These calculated values have been blurred a little, so none is exact

Within approximate hybrid DFT (HSE06), the Ge_Ga-H_i complex in monoclinic gallium oxide is found to have a binding energy (positive if they attract) (Fermi level at mid-gap) of -0.67 eV.
Within approximate hybrid DFT (HSE06), the S_O-S_O complex in wurtzite zinc oxide in P6_3mc, hexagonal is found to have a binding energy (positive if they attract) (between neutral defects) of -0.66 eV.
The Sc_Hf-Ta_Hf complex in HfZrO4 (HZO) in Pc, monoclinic (ordered alloy) was studied in approximate hybrid DFT (HSE06), where its binding energy (positive if they attract) (between neutral defects) equals 3.99 eV.
The Ga_Si-Sn_Si complex in diamond cubic silicon was studied in approximate hybrid DFT (HSE06), where its binding energy (positive if they attract) (Ga_Si(-1) + Sn_Si(0) + h⁺ → Ga_Si–Sn_Si(0)) equals 0.52 eV.
The Al_Hf-Cu_i complex in m-hafnium oxide was studied in approximate hybrid DFT (HSE06), where its binding energy (positive if they attract) (Al_Hf(-1) + Cu_i(+2) → Al_Hf–Cu_i(+1)) equals 1.92 eV.
Mg on In's site next to a vacancy of In in zinc-blende InP in F-43m was studied in approximate hybrid DFT (HSE06) (remark: Mg_In–v_In can rearrange into a lower defect; v_In can rearrange into a lower defect), where its binding energy (positive if they attract) (Mg_In(-1) + v_In(-2) → Mg_In–v_In(-3)) equals -0.29 eV.
The Mg_Ga-V_Ga complex in wurtzite gallium nitride in P6_3mc, hexagonal was studied in approximate hybrid DFT (HSE06) (remark: Mg_Ga–v_Ga can rearrange into a lower defect), where its binding energy (positive if they attract) (Mg_Ga(-1) + v_Ga(-1) → Mg_Ga–v_Ga(-2)) equals -0.01 eV.
Within approximate hybrid DFT (HSE06), the Y_Sn-V_O complex in romarchite (tin monoxide) (remark: Y_Sn–v_O(+1) has rearranged away from the named sites) is found to have a binding energy (positive if they attract) (between neutral defects) of 0.33 eV.
The Ga_Si-Sb_Si complex in zincblende GeSi (ordered alloy) was studied in approximate hybrid DFT (HSE06), where its binding energy (positive if they attract) (Ga_Si(-1) + Sb_Si(+1) → Ga_Si–Sb_Si(0)) equals 0.54 eV.
The Al_In-Mo_In complex in c-indium oxide was studied in approximate hybrid DFT (HSE06), where its binding energy (positive if they attract) (Al_In(0) + Mo_In(+2) → Al_In–Mo_In(+2)) equals 0 eV.
Within approximate hybrid DFT (HSE06), the As_Si-F_i complex in 4H-silicon carbide is found to have a binding energy (positive if they attract) (Fermi level at the valence band's top) of -0.55 eV.
Within approximate hybrid DFT (HSE06), the Mg_B-N_B complex in h-boron nitride is found to have a binding energy (positive if they attract) (Mg_B(-1) + N_B(+1) → Mg_B–N_B(0)) of 2.04 eV.